Calculated results with some random noise added

{"compound": "4H-SiC", "space_group": "P63mc", "system": "P on C's site next to vanadium (V, which isn't a vacancy) on Si's site", "method": "approximate HSE06 hybrid DFT", "pairing energy for P_C⁺ + vanadium_Si⁻ → (P_C-vanadium_Si)⁰ (positive if bound) [eV]": 1.5}
{"compound": "HfZrO4", "space_group": "Pc", "system": "K migration by the interstitial mechanism, ordered ferroelectric, charge +1", "method": "approximate HSE06 hybrid DFT", "E_m along [0 0 1] [eV]": 1.42}
{"compound": "alpha-Al2O3", "system": "C_O-N_O associate", "method": "approximate HSE06 hybrid DFT", "pairing energy for C_O²⁺ + N_O⁰ → (C_O-N_O)²⁺ (positive if bound) [eV]": 3.54}
{"compound": "CaF2", "space_group": "No. 225", "system": "Na_Ca-V_Ca associate", "method": "approximate HSE06 hybrid DFT", "remark": "Na_Ca–v_Ca(-3) may not be converged", "pairing energy for Na_Ca⁻ + V_Ca²⁻ → (Na_Ca-V_Ca)³⁻ (positive if bound) [eV]": -0.48}
{"compound": "rutile SnO2", "space_group": "P42/mnm", "system": "Zn on Sn's site", "method": "approximate HSE06 hybrid DFT", "ε(0/+) − E_v [eV]": 0.51}
{"compound": "wurtzite ZnO", "space_group": "No. 186", "system": "In_Zn-N_O associate", "method": "approximate HSE06 hybrid DFT", "pairing energy for In_Zn⁺ + N_O⁰ → (In_Zn-N_O)⁺ (positive if bound) [eV]": 0.02}
{"compound": "tetragonal ZrO2", "system": "interstitial Si (Si_i) diffusion, net charge +4", "method": "approximate r2SCAN meta-GGA", "remark": "The lowest form's or the saddle's largest moves, in the smaller cell and then in HSE06, add up to over 0.8 Å, so HSE06's value is less sure", "barrier to long-range migration in three dimensions [eV]": 2.49}
{"compound": "cuprite Cu2O", "system": "interstitial In (In_i) diffusion, singly positive", "method": "approximate HSE06 hybrid DFT", "barrier to long-range migration in three dimensions [eV]": 0.04}
{"compound": "diamond cubic Si", "system": "Au_Si-Ge_Si associate", "method": "approximate HSE06 hybrid DFT", "remark": "at or just beyond a band edge in HSE06", "ε(+/2+) − E_v [eV]": -0.42}
{"compound": "w-AlN", "system": "Mg_Al-Mg_Al associate", "method": "approximate HSE06 hybrid DFT", "ε(0/+) − E_v [eV]": 1.12}
{"compound": "α-quartz SiO2", "space_group": "No. 154", "system": "B_Si-P_Si associate", "method": "approximate HSE06 hybrid DFT", "remark": "the host may rearrange around B_Si–P_Si(-2)", "pairing energy for B_Si⁻ + P_Si⁻ → (B_Si-P_Si)²⁻ (positive if bound) [eV]": -0.43}
{"compound": "β-Si3N4", "space_group": "P63/m", "system": "Mg on Si's site next to Mg on Si's site", "method": "approximate HSE06 hybrid DFT", "remark": "the host may rearrange around Mg_Si–Mg_Si(-1)", "pairing energy for Mg_Si⁻ + Mg_Si⁰ → (Mg_Si-Mg_Si)⁻ (positive if bound) [eV]": 0.65}
{"compound": "C", "space_group": "Fd-3m", "system": "Si on C's site next to interstitial C", "method": "approximate HSE06 hybrid DFT", "ε(2-/0) − E_v [eV]": 3.53}
{"compound": "wurtzite GaN", "system": "interstitial P (P_i) diffusion, singly negative", "method": "approximate r2SCAN meta-GGA", "remark": "In r2SCAN a form with the displaced host atom further from the guest, or the host further rearranged, lies up to 0.5 eV below the lowest compact form", "migration barrier in the (0 0 1) plane [eV]": 1.46}
{"compound": "beta-Ga2O3", "system": "Sn_Ga-Zr_Ga associate", "method": "approximate HSE06 hybrid DFT", "pairing energy for Sn_Ga⁺ + Zr_Ga⁺ → (Sn_Ga-Zr_Ga)²⁺ (positive if bound) [eV]": -0.33}
{"compound": "hcp Co", "system": "interstitial B (B_i) diffusion", "method": "approximate r2SCAN meta-GGA", "migration barrier in the (0 0 1) plane [eV]": 1.22}
{"compound": "hexagonal GeO2", "system": "F_O-N_O associate", "method": "approximate HSE06 hybrid DFT", "remark": "the host may rearrange around F_O–N_O(+3); F_O–N_O(+3) may not be converged; F_O–N_O(+1) has rearranged away from the named sites", "ε(+/3+) − E_v [eV]": 0.01}
{"compound": "zinc-blende GaAs", "system": "Mg_Ga-Te_As associate", "method": "approximate HSE06 hybrid DFT", "pairing energy for Mg_Ga⁻ + Te_As⁺ → (Mg_Ga-Te_As)⁰ (positive if bound) [eV]": 0.55}
{"compound": "3C-GaP", "system": "Cd_Ga-O_P associate", "method": "approximate HSE06 hybrid DFT", "pairing energy for Cd_Ga⁻ + O_P⁻ → (Cd_Ga-O_P)²⁻ (positive if bound) [eV]": 0.36}
{"compound": "2H-WSe2", "system": "P_Se-V_W associate", "method": "approximate HSE06 hybrid DFT", "remark": "P_Se–v_W(0) can rearrange into a lower defect; P_Se–v_W can rearrange into a lower defect", "ε(-/0) − E_v [eV]": 0.27}
{"compound": "ZnGaInO4", "space_group": "No. 10", "system": "Al_Zn-Hf_In associate, ordered alloy", "method": "approximate HSE06 hybrid DFT", "pairing energy for Fermi level in the middle of the gap (positive if bound) [eV]": -0.33}
{"compound": "monoclinic HfO2", "system": "La_Hf-N_O associate", "method": "approximate HSE06 hybrid DFT", "remark": "the host may rearrange around La_Hf–N_O(+3)", "pairing energy for La_Hf⁻ + N_O⁴⁺ → (La_Hf-N_O)³⁺ (positive if bound) [eV]": 1.17}
{"compound": "A-La2O3", "system": "F_O-Zr_La associate", "method": "approximate HSE06 hybrid DFT", "ε(-/0) − E_v [eV]": 5}